Approximate values: calculated results with some random noise added.

When an oxygen divacancy in corundum (Al₂O₃) is treated with approximate HSE06 hybrid DFT, the binding energy (positive if they attract) (v_O(+2) + v_O(+2) → v_O–v_O(+4)) is -1.1 eV.
The approximate HSE06 hybrid DFT value of the binding energy (positive if they attract) (Al_Ga(0) + Fe_Ga(+1) → Al_Ga–Fe_Ga(+1)) for a pair made of a Fe dopant on a Ga site and an Al dopant on a Ga site in monoclinic Ga₂O₃ is 0.13 eV.
Our approximate HSE06 hybrid DFT estimate of the binding energy (positive if they attract) (Fermi level at the valence band's top) for Ti on Si's site next to a vacancy of C in 4H-SiC (P63mc) is about 0.58 eV.
In the approximate HSE06 hybrid DFT description of a pair made of a Zr vacancy defect and a Si dopant on a Hf site in ordered Hf₀.₅Zr₀.₅O₂ (Pc, monoclinic, an ordered alloy) (remark: Si_Hf–v_Zr(0) can rearrange into a lower defect; the host may rearrange around Si_Hf–v_Zr(0); Si_Hf–v_Zr can rearrange into a lower defect; v_Zr(0) can rearrange into a lower defect; the host may rearrange around v_Zr(0); v_Zr can rearrange into a lower defect), the binding energy (positive if they attract) (Si_Hf(0) + v_Zr(0) → Si_Hf–v_Zr(0)) is about 1.4 eV.
The approximate r2SCAN meta-GGA binding energy (positive if they attract) (v_Ga(-3) + H_i(+1) → v_Ga–H_i(-2)) for a vacancy of Ga next to interstitial H in β-Ga2O3 (C2/m) (remark: v_Ga–H_i can rearrange into a lower defect; v_Ga can rearrange into a lower defect) is about 2.09 eV.
If you need the binding energy (positive if they attract) (Fermi level at the valence band's top) for a pair made of a W dopant on a Mo site and a Se dopant on a S site in 2H-MoS₂ (P6₃/mmc, hexagonal), approximate HSE06 hybrid DFT gives about -0.15 eV.
The entry for a pair made of a N vacancy defect and an O dopant on a N site in β-Si₃N₄ (remark: the host may rearrange around O_N–v_N(-4); O_N–v_N(-4) may not be converged; the host may rearrange around O_N(-3); some electrons of O_N(-3) may be the host's own) records the approximate r2SCAN meta-GGA binding energy (positive if they attract) (O_N(-3) + v_N(-1) → O_N–v_N(-4)) as 0.70 eV.
The entry for a pair made of a Mg dopant on an Al site and a B dopant on an Al site in wurtzite AlN records the approximate HSE06 hybrid DFT binding energy (positive if they attract) (B_Al(0) + Mg_Al(-1) → B_Al–Mg_Al(-1)) as about -0.15 eV.
With the approximate r2SCAN meta-GGA functional, the binding energy (positive if they attract) (Ba_Hf(0) + Ta_Hf(+1) → Ba_Hf–Ta_Hf(+1)) for a pair made of a Ta dopant on a Hf site and a Ba dopant on a Hf site in monoclinic HfO₂ (remark: the host may rearrange around Ba_Hf–Ta_Hf(+1); the host may rearrange around Ba_Hf(0)) works out to 0.25 eV.
When a pair made of a La vacancy defect and a Si dopant on an Al site in rhombohedral LaAlO₃ is treated with approximate HSE06 hybrid DFT, the binding energy (positive if they attract) (Fermi level at the conduction band's bottom) is about 0.19 eV.
For a pair made of H at an interstitial site and a Ca dopant on a La site in rhombohedral LaAlO₃, the binding energy (positive if they attract) (Ca_La(-1) + H_i(+1) → Ca_La–H_i(0)) expected from approximate r2SCAN meta-GGA is about 0.18 eV.
Within approximate PBE0, the binding energy (positive if they attract) (Si_Al(+1) + H_i(-1) → Si_Al–H_i(0)) for a pair made of H at an interstitial site and a Si dopant on an Al site in alpha-Al₂O₃ (R3̄c, rhombohedral) comes to 0.34 eV.
The binding energy (positive if they attract) (C_O(+4) + Sn_Ga(+1) → C_O–Sn_Ga(+5)) for C on O's site next to Sn on Ga's site in β-Ga2O3 (C2/m) (remark: C_O–Sn_Ga(+5) may not be converged), according to approximate PBE0, is about -0.50 eV.
Next is a pair made of interstitial N and an O dopant on a N site in wurtzite GaN, where approximate HSE06 hybrid DFT puts the binding energy (positive if they attract) (Fermi level at mid-gap) at -0.2 eV.
Evaluating the binding energy (positive if they attract) (N_O(+4) + Zr_In(+1) → N_O–Zr_In(+5)) for N on O's site next to Zr on In's site in bixbyite In2O3 (Ia-3) (remark: N_O–Zr_In(+5) may not be converged) with approximate PBE0 gives -1.25 eV.
Density functional theory with approximate HSE06 hybrid DFT puts the binding energy (positive if they attract) (Fermi level at mid-gap) for a pair made of an In dopant on a Zn site and a Cl dopant on an O site in zincite (ZnO) at about -0.6 eV.
Approximate PBE0 | a pair made of antisite N on the B sublattice and an Al dopant on a B site in hexagonal BN (remark: N_B(+2) may not be converged) | binding energy (positive if they attract) (Al_B(0) + N_B(+2) → Al_B–N_B(+2)) | 1.21 eV
